Estimates for ideal, clean interfaces

tetragonal TiGa3(101)/tetragonal W5Si3(101) interface by ML-estimated r2SCAN+rVV10 => work of separation 4.16 J/m²
cubic YH2(110)/orthorhombic Mo2C(010) interface by ML-estimated r2SCAN+rVV10 => work of separation 2.81 J/m²
cubic VTc(100)/cubic KF(100) interface by ML-estimated r2SCAN+rVV10 (remark: this method failed a lab check: work of separation) => work of separation 0.48 J/m²
orthorhombic Nb3B4(001)/rhombohedral B6As(0001) interface by ML-estimated r2SCAN+rVV10 (remark: this method failed a lab check: work of separation) => work of separation 3.92 J/m²
tetragonal TaBO4(100)/orthorhombic SrH2(011) interface by ML-estimated r2SCAN+rVV10 => work of separation 1.56 J/m²
hexagonal NbSi2(10-10)/monoclinic V2O5(001) interface by ML-estimated r2SCAN+rVV10 (remark: this method failed a lab check: work of separation) => work of separation 2.62 J/m²
cubic SrF2(111)/monoclinic HfS3(001) interface by ML-estimated r2SCAN+rVV10 => work of separation 0.29 J/m²
Fm-3m Rh2P(111) on P63/mmc AlTi4N3(0001) by ML-estimated r2SCAN+rVV10 => work of separation 4.53 J/m²